# A fitted model's guesses for possibly hypothetical materials (not first-principles results)

bcc Mo, germanium dissolved at low concentration by ML-r2SCAN → heat of solution from its element -0.04 eV
α-Cr, niobium dissolved at low concentration by ML-r2SCAN → heat of solution from its element 0.77 eV
bcc Nb, silicon dissolved at low concentration by ML-r2SCAN → heat of solution from its element -1.10 eV
Sb (R-3m), dilute Ga solute by ML-r2SCAN+rVV10 → heat of solution from its element 0.24 eV